Machine-learning estimates, not calculations

With ML-r2SCAN+rVV10, we obtain for the RbSmS2(10-11)/RbSmSe2(10-11) interface a work of interfacial separation of 0.91 J/m².

Calculations on the hexagonal NbN(10-12)/SrAg5(0001) interface with ML-r2SCAN+rVV10 yield a work of interfacial separation of 2.34 J/m².

Calculations on the PrMg(111)/Ti2AlC(0001) interface with ML-r2SCAN+rVV10 yield a work of interfacial separation of 2.57 J/m².

Calculations on the CaMg2Bi2(10-11)/BaSiN2(010) interface with ML-r2SCAN+rVV10 yield a work of interfacial separation of 0.57 J/m².

Calculations on the Hf3Ge(100)/Cu2ZnSnS4(001) interface with ML-r2SCAN+rVV10 (remark: this method failed a lab check: work of separation) yield a work of interfacial separation of 3.59 J/m².

With ML-r2SCAN+rVV10, we obtain for AgMg(110) on WO2(100) (tugarinovite structure) (remark: this method has passed no lab check, and failed one on pairs that react) a work of separation (WoS) of 1.63 J/m².

With ML-r2SCAN+rVV10, we obtain for the TiW(100) [bcc (100)]/KZnF3(100) interface (remark: this method failed a lab check: work of separation) a work of interfacial separation of 1.78 J/m².

Calculations on P-31c Ti3O(0001) on R-3m Ca2PI(0001) with ML-r2SCAN+rVV10 (remark: this method failed a lab check: work of separation) yield a work of interfacial separation of 0.82 J/m².